{"compound": "interface of Al0.0625Ga0.9375As0.5P0.375Sb0.125 with In0.4375Ga0.5625As0.5P0.5 on GaAs(110)", "method": "ML-HSE06 with spin–orbit coupling", "remark": "this method failed a lab check", "valence band step from In0.4375Ga0.5625As0.5P0.5 to Al0.0625Ga0.9375As0.5P0.375Sb0.125 [eV]": 0.1}
{"compound": "Ga2Y3Li", "space_group": "P-3m1", "method": "ML-r2SCAN", "K0 [GPa]": 57}
{"compound": "ThBa2S6", "space_group": "P42/nmc", "method": "ML-r2SCAN+rVV10", "rigidity modulus [GPa]": 24}
{"compound": "Ga3TlO5", "space_group": "Pnma", "method": "ML-HSE06", "formation energy from the elements [eV/atom]": -1.7}
{"compound": "BiMgBa2Sb", "space_group": "Cmc21", "system": "manganese substitutional on magnesium", "method": "ML-r2SCAN+rVV10 with HSE06 band edges", "remark": "further charges may be stable", "charge-state transition level (0/-1) referenced to the VBM [eV]": 1.0}
{"compound": "Y2O3", "space_group": "Pnma", "system": "hafnium substitutional on yttrium", "method": "ML-HSE06", "remark": "further charges may be stable", "charge-state transition level (+1/0) referenced to the VBM [eV]": 4.3}
{"compound": "amorphous Nb51Se45Te4", "method": "ML-r2SCAN+rVV10", "remark": "a learned potential made the glass", "Young's modulus [GPa]": 72}
{"compound": "Tl(0001)/ScN(001) (rock salt structure) interface", "method": "ML-r2SCAN+rVV10 with HSE06 band edges", "ΦBn [eV]": -0.2}
{"compound": "Sm2O2S", "space_group": "P-3m1", "system": "(0001) surface", "method": "ML-r2SCAN", "remark": "4f levels left out", "VBM depth below vacuum [eV]": 5.4}
{"compound": "NbTlO4", "space_group": "P2/c", "system": "vacant niobium site, in the growth that favours it most", "method": "ML-r2SCAN with HSE06 band edges", "remark": "further charges may be stable", "formation energy (EF = Eg/2) [eV]": 6.8}
{"compound": "Nb2CaO6", "space_group": "Pc", "method": "ML-HSE06", "ε∞": 4.7}
{"compound": "SnIn3S6", "space_group": "Cmc21", "system": "(010) surface", "method": "ML-r2SCAN+rVV10", "surface formation energy [J m⁻²]": 0.3}